Machine-learning estimates, not calculations

ML-predicted r2SCAN+rVV10 gives P6/mmm YSi2(10-11) on Pm-3m Sr3BiN(110) (remark: this method failed a lab check: work of separation) an interfacial work of separation of 0.73 J/m^2. ML-predicted r2SCAN+rVV10 gives a film of hexagonal PbI2 (0001) on tetragonal MgH2 (101) an interfacial work of separation of 0.15 J/m^2.